Estimates for ideal, clean interfaces

Fd-3m Ge(100) on Fm-3m YN(100) by surrogate r2SCAN+rVV10 => work of separation 1.16 J/m2